Estimated by a model fitted to DFT

Calculations on a cubic CoAl(100)/cubic ZrO$_{2}$(110) junction with surrogate r2SCAN+rVV10 (remark: this method failed a lab check: work of separation) yield an interfacial work of separation of 2.52 J/m^2. Calculations on Cmcm HfGe2(010) on P63/mcm Ta5N6(0001) with surrogate r2SCAN+rVV10 yield an interfacial work of separation of 2.92 J/m^2. Calculations on Pm-3m LaZn(100) on P63/mmc Pm(0001) with surrogate r2SCAN+rVV10 yield an interfacial work of separation of 2.23 J/m^2. With surrogate r2SCAN+rVV10, we obtain for R32 Ni3Se2(10-11) on F-43m InAs(110) (remark: this method failed a lab check: work of separation) an interfacial work of separation of 0.8 J/m^2. With surrogate r2SCAN+rVV10, we obtain for a Pd(111)/Ta$_{2}$O$_{5}$(110) stack (remark: this method failed a lab check: a work of adhesion's change between two substrates) an interfacial work of separation of 1.26 J/m^2. Calculations on Pm-3m Pd3Sn(110) on Fm-3m K2Se(110) with surrogate r2SCAN+rVV10 (remark: this method failed a lab check: work of separation) yield an interfacial work of separation of 1.3 J/m^2. Calculations on a hexagonal Ru(10-10)/tetragonal HfSiO$_{4}$(101) junction with surrogate r2SCAN+rVV10 (remark: this method failed a lab check: work of separation) yield an interfacial work of separation of 1.71 J/m^2. With surrogate r2SCAN+rVV10, we obtain for Pm-3m BaSnO3(100) on Cmcm DyCl3(001) an interfacial work of separation of 0.26 J/m^2.